Estimates for ideal, clean interfaces

Calculations on Fm-3m YP(100) on F-43m ScPtSb(100) with surrogate r2SCAN+rVV10 (remark: this method failed a lab check: work of separation) yield an ideal work of separation (W_sep) of 1.33 J/m2.

With surrogate r2SCAN+rVV10, we obtain for tetragonal AlInP₂(100) [zincblende (110)]/cubic Li₂Te(111) an ideal work of separation (W_sep) of 0.5 J/m2.

With surrogate r2SCAN+rVV10, we obtain for B2 TbMg(100)/tetragonal CuMnAs(100) an ideal work of separation (W_sep) of 2.6 J/m2.

Calculations on I4/mcm Mo2B(001) on Fm-3m KCl(100) with surrogate r2SCAN+rVV10 (remark: this method failed a lab check: work of separation) yield an ideal work of separation (W_sep) of 0.46 J/m2.

Calculations on cubic GaAs(110)/trigonal BaMg₂As₂(0001) with surrogate r2SCAN+rVV10 yield an ideal work of separation (W_sep) of 0.7 J/m2.

Calculations on fcc Pd(111)/B2 PrMg(111) with surrogate r2SCAN+rVV10 yield an ideal work of separation (W_sep) of 3.94 J/m2.

Calculations on tetragonal Pb₂ZrTiO₆(110) [perovskite (100)]/cubic SrTiO₃(110) with surrogate r2SCAN+rVV10 yield an ideal work of separation (W_sep) of 1.24 J/m2.

Calculations on hexagonal Ta₅N₆(0001)/rhombohedral Sb(0001) with surrogate r2SCAN+rVV10 yield an ideal work of separation (W_sep) of 1.71 J/m2.

Calculations on cubic YZn(110)/cubic CsPbF₃(110) with surrogate r2SCAN+rVV10 (remark: this method failed a lab check: work of separation) yield an ideal work of separation (W_sep) of 1.41 J/m2.

Calculations on cubic SrO(100)/monoclinic TaON(100) with surrogate r2SCAN+rVV10 yield an ideal work of separation (W_sep) of 0.99 J/m2.

Calculations on trigonal TiS₂(0001)/rhombohedral Ga₂O₃(101̄1) with surrogate r2SCAN+rVV10 yield an ideal work of separation (W_sep) of 0.33 J/m2.

With surrogate r2SCAN+rVV10, we obtain for rock-salt MgO(100)/tetragonal AgInSe₂(110) an ideal work of separation (W_sep) of 0.35 J/m2.